Surrogate-model predictions

Formula, Case, Theory, Remark, Result
monoclinic zirconium(IV) oxide, (La_{Zr}–Ga_{O}) defect complex, estimated hybrid DFT (HSE06), shallow levels aren't counted, transition level above valence band (+2/0) 2.9 eV
beta-carborundum, (B_{C}–As_{C}) defect complex, estimated hybrid DFT (HSE06), shallow levels aren't counted, transition level above valence band (+1/0) 0.48 eV